Within ML-r2SCAN+U shifted to the HSE06 gap, Mg2BiLaO6 in Pmc21 is found to have a birefringence in the long-wavelength limit of 0.044. Within ML-r2SCAN shifted to the HSE06 gap, Ag2SiSe3 in Cmc21 is found to have a birefringence in the long-wavelength limit of 0.100. Within ML-r2SCAN shifted to the HSE06 gap, SrHfAs2O8 in C2/m is found to have a birefringence in the long-wavelength limit of 0.046. Cs3BiNb2O8 in P-3m1 was studied in ML-r2SCAN shifted to the HSE06 gap+SOC, where its birefringence in the long-wavelength limit equals 0.0228. YBV2O8 in I-4m2 was studied in ML-r2SCAN shifted to the HSE06 gap, where its birefringence in the long-wavelength limit equals 0.156. Within ML-r2SCAN+U shifted to the HSE06 gap, Ag2Mn3Y3Ca2O20 in I4122 is found to have a birefringence in the long-wavelength limit of 0.221. NaTlAsC3 in C2/m was studied in ML-r2SCAN+rVV10 shifted to the HSE06 gap, where its birefringence in the long-wavelength limit equals 0.60. Within ML-r2SCAN shifted to the HSE06 gap, CuMgO3 in P21/c is found to have a birefringence in the long-wavelength limit of 0.61. Within ML-r2SCAN shifted to the HSE06 gap, CoSc3O6 in R-3 is found to have a birefringence in the long-wavelength limit of 0.0229. Within ML-r2SCAN+rVV10 shifted to the HSE06 gap, Ba5N4 in Pnma is found to have a birefringence in the long-wavelength limit of 0.070. Within ML-r2SCAN shifted to the HSE06 gap, KHgAs3O9 in P212121 is found to have a birefringence in the long-wavelength limit of 0.0224. CuNH3At in P21 was studied in ML-r2SCAN+rVV10 shifted to the HSE06 gap, where its birefringence in the long-wavelength limit equals 0.147. Within ML-r2SCAN shifted to the HSE06 gap, CdBaH4 in Pnma is found to have a birefringence in the long-wavelength limit of 0.027. Within ML-r2SCAN shifted to the HSE06 gap, CrCsO3F in Cc is found to have a birefringence in the long-wavelength limit of 0.100. Within ML-r2SCAN+rVV10 shifted to the HSE06 gap, Ca2GeBr6 in P-31m is found to have a birefringence in the long-wavelength limit of 0.053. Within ML-r2SCAN+rVV10 shifted to the HSE06 gap, Ag2KPSe4 in I222 is found to have a birefringence in the long-wavelength limit of 0.237. Within ML-r2SCAN+rVV10 shifted to the HSE06 gap, Ba2GeSe2S2 in P21/m is found to have a birefringence in the long-wavelength limit of 0.070. Within ML-r2SCAN+U shifted to the HSE06 gap, Co5Hg5O13F in Cc is found to have a birefringence in the long-wavelength limit of 0.234. Within ML-r2SCAN shifted to the HSE06 gap, WPdNa2O6 in P-31c is found to have a birefringence in the long-wavelength limit of 0.31. Within ML-r2SCAN+rVV10 shifted to the HSE06 gap, Rb6OSe2 in P-3m1 is found to have a birefringence in the long-wavelength limit of 0.0199. K2BaSnSe4 in I-42m was studied in ML-r2SCAN+rVV10 shifted to the HSE06 gap, where its birefringence in the long-wavelength limit equals 0.053. RhCaAgCl6 in P-31c was studied in ML-r2SCAN shifted to the HSE06 gap, where its birefringence in the long-wavelength limit equals 0.0206. Fr5RbH3Au6 in P1 was studied in ML-r2SCAN shifted to the HSE06 gap+SOC, where its birefringence in the long-wavelength limit equals 0.160. Within ML-r2SCAN shifted to the HSE06 gap, CaGa2SiN4 in I-42m is found to have a birefringence in the long-wavelength limit of 0.049. CuZr2LiRb2Te6 in P-1 was studied in ML-r2SCAN shifted to the HSE06 gap, where its birefringence in the long-wavelength limit equals 0.72. Within ML-r2SCAN+rVV10 shifted to the HSE06 gap, C2H6Cl3O2Ta in C2 is found to have a birefringence in the long-wavelength limit of 0.082. Sn3NiRa6K3H5 in P3 was studied in ML-r2SCAN shifted to the HSE06 gap, where its birefringence in the long-wavelength limit equals 0.144. Within ML-r2SCAN+U shifted to the HSE06 gap, Nb2CoGeSeO7 in P-1 is found to have a birefringence in the long-wavelength limit of 0.167. Within ML-r2SCAN+rVV10 shifted to the HSE06 gap, Ge24H30Fe4O14 in P-1 is found to have a birefringence in the long-wavelength limit of 0.149. CeTl2S3 in P21/m was studied in ML-r2SCAN+rVV10 shifted to the HSE06 gap, where its birefringence in the long-wavelength limit equals 0.108. Within ML-r2SCAN+U shifted to the HSE06 gap, KRbCo2O4 in P321 is found to have a birefringence in the long-wavelength limit of 0.119. Within ML-r2SCAN shifted to the HSE06 gap, Sn4Tc3Sc4Ca6O22 in I4/mmm is found to have a birefringence in the long-wavelength limit of 0.125.